Machine-learning estimates, not calculations

Task: estimate the ML-r2SCAN+rVV10 result for a TaO<sub>2</sub> (110) [P4<sub>2</sub>/mnm]/VIr<sub>3</sub> (111) [Pm-3m] junction.
Answer: work of separation 2.31 J/m²